Estimated by a model fitted to DFT

3C-SiC (space group No. 216), Y_C-Ni_i complex by surrogate DFT-HSE06 (remark: shallow levels aren't counted) → transition level below conduction band (0/-1) 0.22 eV
alpha-SnO (space group No. 129), Ga_O-P_Sn complex by ML-estimated DFT-HSE06 (remark: shallow levels aren't counted) → transition level below conduction band (+3/+2) 0.57 eV
rutile TiO2 (space group No. 136), Zr_Ti-Fe_i complex by ML-DFT-HSE06 (remark: shallow levels aren't counted) → transition level below conduction band (+2/+1) 1.44 eV
GaN, Ba_Ga-Nb_Ga complex by ML-DFT-HSE06 (remark: shallow levels aren't counted) → transition level below conduction band (0/-1) 0.02 eV
bixbyite In2O3, Ca_In-Vac_O complex by estimated DFT-HSE06 (remark: shallow levels aren't counted) → transition level below conduction band (+2/+1) 2.53 eV
AlAs, Vac_Al-Cu_i complex by ML-DFT-HSE06 (remark: shallow levels aren't counted) → transition level below conduction band (0/-1) 1.4 eV
monoclinic Ga2O3, F_O-Cl_i complex by ML-predicted DFT-HSE06 (remark: shallow levels aren't counted) → transition level below conduction band (+1/0) 1.52 eV
bixbyite Sc2O3, Ag_Sc-N_O complex by ML-DFT-HSE06 (remark: shallow levels aren't counted) → transition level below conduction band (-1/-2) 2.9 eV
zinc-blende InP (space group F-43m), Ga on P's site next to Mg on In's site by ML-predicted DFT-HSE06 (remark: shallow levels aren't counted) → transition level below conduction band (+3/+1) 0.96 eV
rutile SnO2 (space group P42/mnm), N on O's site next to interstitial Ni by ML-predicted DFT-HSE06 (remark: shallow levels aren't counted) → transition level below conduction band (+5/+3) 2.8 eV
β-Si3N4, B_Si-Fe_i complex by surrogate DFT-HSE06 (remark: shallow levels aren't counted) → transition level below conduction band (+1/0) 4.27 eV
wurtzite BeO (space group P63mc), Na on Be's site next to interstitial Ni by ML-predicted DFT-HSE06 (remark: shallow levels aren't counted) → transition level below conduction band (-1/-3) 0.6 eV